Values estimated by a neural network for real and hypothetical materials (not calculations):

[ML-HSE06 with spin–orbit coupling] Si0.875Ge0.125/CdS0.9375Te0.0625 on Si0.25Ge0.75(001) (remark: this method failed a lab check): electron barrier from the first layer into the second = -0.08 eV
[ML-r²SCAN+rVV10] Mg3Te2S in Cc, at 300 K: isotopically pure lattice thermal conductivity = 7.5 W/(m K)
[an ML model of a dielectric-dependent hybrid with spin–orbit coupling] interface of K0.5Na0.5TaO3 with CaSnO3, pseudomorphic on Ba0.5Pb0.5Hf0.75Ti0.25O3(001) (remark: this method failed a lab check): electron barrier from the first layer into the second = 0.07 eV
[ML-r²SCAN] Li3As2PO9 in P21, (101) surface: surface energy = 0.45 J/m²
[ML-r²SCAN] Mo2N/ZnSe(001) Schottky junction: interface energy = 1.18 J/m²
[ML-r²SCAN+rVV10] amorphous Nb48Zr28Cu24 oxide (remark: a learned potential made the glass): density = 5.03 g/cm³
[ML-r²SCAN] AlGaRh4Zn3 in P-6m2, no. 187, (0001) surface plane: adsorption energy of O by r2SCAN = 0.37 eV
[ML-r²SCAN] As5ScTi4 in Immm, no. 71, neutral vacant As site, in the arsenic-rich limit: formation energy = 3.03 eV
[ML-r²SCAN+rVV10] FGdO3Te in P2_1/m, no. 11: mean electron effective mass = 1.53 electron masses
[ML-r²SCAN with HSE06 band edges] Al4BaO7 in Pmn2_1, no. 31, H in an interstitial position, at the defect's most favorable μ limit (remark: further charges may be stable): formation energy with Fermi level in mid gap = 0.70 eV
[ML-r²SCAN] CaFe5Ga5Si6Y in P-4m2, no. 115: formation energy = -0.29 eV per atom
[ML-r²SCAN] Hf5Si3 on InAs(110): interface energy = 0.41 J/m²
[ML-r²SCAN+rVV10 with HSE06 band edges] single-layer WSi2N4/RhTe2 interface (remark: this method failed a lab check): electron barrier = 2.03 eV
[ML-r²SCAN] La3NiZn8 in R3m: formation energy = -0.27 eV per atom
[ML-r²SCAN] AlFTe in P4_2/mmc, no. 131 (remark: without LO-TO splitting): highest zone-center phonon frequency = 529 cm⁻¹
[ML-r²SCAN] MnFe4Ga5 in P4/mmm (remark: without LO-TO splitting): highest zone-center phonon frequency = 263 cm⁻¹
[ML-r²SCAN with HSE06 band edges] Mg2CaS3 in Cc, Mg vacancy, in the growth that favours it most (remark: further charges may be stable): formation energy with Fermi level in mid gap = 1.50 eV
[ML-r²SCAN] Ca3CdO4 in P4/mmm, no. 123, (112) surface plane, from the bulk band edges: ionization potential = 4.16 eV
[ML-r²SCAN+rVV10] C13H10N2O3 in P-1, no. 2: shear modulus = 5.9 GPa
[ML-r²SCAN] Mo2FeSn in Fm-3m, (110) surface: work function = 4.52 eV
[ML-r²SCAN] GeOs2RuSi2Zr3 in P-62m, no. 189, neutral vacant Os site, in the osmium-rich limit: formation energy = 1.41 eV
[ML-RPBE] Ni5SiZn2 in P4/nmm, no. 129, (001) surface plane: adsorption energy of S by RPBE = -1.71 eV
[ML-r²SCAN+rVV10] amorphous In68As32 oxide (remark: a learned potential made the glass): formation energy = -1.78 eV/atom
[ML-r²SCAN] Ca6Co2Gd2In2Mg5 in P-3m1, no. 164, (0001) surface plane: surface energy = 0.65 J/m²
[ML-HSE06 with spin–orbit coupling] interface of InGaAs (In content 62.5%) with GaSb, pseudomorphic on InAs(110) (remark: this method failed a lab check): electron barrier from the first layer into the second = 1.04 eV
[ML-r²SCAN+rVV10] Sr(001) on CaZrO3(001) (orthorhombic perovskite structure) (remark: this method failed a lab check): work of separation = 0.87 J/m²
[ML-r²SCAN+rVV10] Cl12Cs6O8U3Zn2 in P1, no. 1: mean electron effective mass = 48 electron masses
[ML-r²SCAN] AsEr in Pbcn, no. 60: shear modulus = 57 GPa
[ML-r²SCAN] AlPSe4 in I-4, no. 82, (112) surface plane: ionization potential = 6.00 eV
[ML-r²SCANh] Ba2BrO3Sc in P4/nmm, no. 129: predicted band gap = 4.91 eV
[ML-r²SCAN] B4Gd2Hf in C2/m, no. 12, neutral vacant Gd site, in the gadolinium-rich limit: formation energy = 3.32 eV
[ML-r²SCAN+rVV10] Ag–Sb metallic glass (85 at.% Ag and 15 at.% Sb) (remark: a learned potential made the glass): density = 8.69 g/cm³